# Surrogate-model predictions (not first-principles results)

We ran ML-r²SCAN+rVV10 on the (11-21) surface plane of Ru3In5Sc7Y (space group #191) and found that its work function is 3.68 eV. When Ni2AgSn (space group Fm-3m) is calculated with ML-r2SCAN (remark: without LO-TO splitting), the top zone-centre optical mode is 208 cm⁻¹.